formula	space group	system	method	result
CaFeAsO5	P2/c	(11-1) surface	ML-DFT-r2SCAN	surface energy σ 0.79 J/m²
K2TiO3	Pnma	-	ML-r2SCAN+rVV10	predicted band gap 4.23 eV
KMoSbO6	Imma	-	ML-DFT-r2SCAN	bulk modulus 124 GPa
GaCdAsS	Pmn21	neutral vacant cadmium site, Cd-rich	ML-DFT-r2SCAN	defect formation energy 2.80 eV